Neural-network predictions for real and hypothetical materials (not calculations):

Au2F8Zn (space group P21/c)
functional: ML-r2SCAN+U
dE_g/dP: -28 meV/GPa

YMgAu2 (space group Fm-3m)
functional: ML-r²SCAN
lowest plasmon energy ħω_pl: 11.5 eV

Ba19In9N9 (space group C2/m)
functional: ML-r2SCAN+rVV10
33 component of the elastic stiffness tensor in Voigt notation: 55 GPa

NiO4Y2 (space group P42/ncm)
functional: ML-r2SCAN+U
largest local spin moment inside an integration sphere: 1.60 Bohr magnetons

CaHf2Pd9 (space group P4/mmm)
functional: ML-r²SCAN
total DOS at the Fermi energy calculated with SOC: 0.261 per eV per atom

NpO6Rb2Sr2 (space group C2/m)
functional: ML-r²SCAN
E(VB) − E(VB−1) in the spin channel of the valence-band maximum: 0.854 eV

Ge4PdRh3 (space group Pm)
functional: ML-r²SCAN
unscreened plasma energy of the conduction electrons: 3.63 eV

Mn4MoNp3O21Sr5 (space group R3m)
functional: ML-r2SCAN+U
energy separation to the next conduction band of the same spin: 0.03 eV